Estimates for ideal, clean interfaces

formula  theory  remark  result
film of cubic Ti₂C (110) on orthorhombic Nb₃B₄ (001)  surrogate r2SCAN+rVV10  -  interface separation energy 4.43 J/m²
film of cubic SrHg (111) on cubic Ni₃Ge (111)  surrogate r2SCAN+rVV10  -  interface separation energy 2.01 J/m²
film of tetragonal VNi₃ (112) on orthorhombic As₂O₅ (110)  surrogate r2SCAN+rVV10  this method failed a lab check: work of separation  interface separation energy 2.24 J/m²
film of cubic SrO (100) on cubic La₂Hf₂O₇ (110)  surrogate r2SCAN+rVV10  -  interface separation energy 1.13 J/m²
P4/nmm HfSiS(001) on Pm-3m Ca3SnO(100)  surrogate r2SCAN+rVV10  this method failed a lab check: work of separation  interface separation energy 0.74 J/m²
film of tetragonal NbPd₃ (112) on bcc Ta (110)  surrogate r2SCAN+rVV10  -  interface separation energy 4.59 J/m²
film of cubic Pd₃Sn (100) on orthorhombic GeSe (100)  surrogate r2SCAN+rVV10  this method failed a lab check: work of separation  interface separation energy 1.92 J/m²
film of fcc Au (110) on orthorhombic Ag₂SO₄ (011)  surrogate r2SCAN+rVV10  this method failed a lab check: work of separation  interface separation energy 1.24 J/m²
film of tetragonal FeNi (001) on zircon-type HfSiO₄ (101)  surrogate r2SCAN+rVV10  this method failed a lab check: work of separation  interface separation energy 1.62 J/m²
film of trigonal Co₂AlSi₂ (0001) on cubic Mg₂Ge (111)  surrogate r2SCAN+rVV10  this method failed a lab check: work of separation  interface separation energy 1.36 J/m²
film of tetragonal CdSiAs₂ (110) on cubic Rb₂O (111)  surrogate r2SCAN+rVV10  -  interface separation energy 0.39 J/m²
Cmcm YGe(010) on R3m NiS(11-20)  surrogate r2SCAN+rVV10  -  interface separation energy 2.24 J/m²
film of C15 HfMo₂ (110) on tetragonal Cu₂ZnGeS₄ (110)  surrogate r2SCAN+rVV10  this method failed a lab check: work of separation  interface separation energy 2.97 J/m²
Cmce CoGe2(201) on P63/mmc Cd(0001)  surrogate r2SCAN+rVV10  -  interface separation energy 1.12 J/m²
film of hexagonal MoC (11-20) on rhombohedral LaCuO₃ (10-14)  surrogate r2SCAN+rVV10  -  interface separation energy 3.79 J/m²
film of tetragonal InGaAs₂ (001) [zincblende (100)] on rhombohedral RbErO₂ (0001)  surrogate r2SCAN+rVV10  -  interface separation energy 0.37 J/m²
P63/mmc Nb2AlC(0001) on Pnnm NiSb2(010)  surrogate r2SCAN+rVV10  -  interface separation energy 2.99 J/m²
La (001)/GeO₂ (0001) (quartz type) stack  surrogate r2SCAN+rVV10  this method failed a lab check: a work of adhesion's change between two substrates  work of interfacial separation per unit area 2.23 J/m²
film of bcc W (110) on rock-salt KF (100)  surrogate r2SCAN+rVV10  this method failed a lab check: work of separation  interface separation energy 0.35 J/m²
film of bcc W (110) on cubic SrTiO₃ (110)  surrogate r2SCAN+rVV10  this method failed a lab check: work of separation  interface separation energy 2.03 J/m²
Pmn21 AgCu2PS4(010) on P-3m1 CaZn2P2(10-11)  surrogate r2SCAN+rVV10  -  interface separation energy 0.48 J/m²
Fm-3m Ag(110) on R-3m KLaO2(10-14)  surrogate r2SCAN+rVV10  this method failed a lab check: work of separation  interface separation energy 0.62 J/m²
C2/m TaAs2(10-1) on C2/m MgV2O6(10-1)  surrogate r2SCAN+rVV10  this method failed a lab check: work of separation  interface separation energy 0.76 J/m²
Pnma GdAlO3(110) on P6322 BaAl2O4(0001)  surrogate r2SCAN+rVV10  -  interface separation energy 2.53 J/m²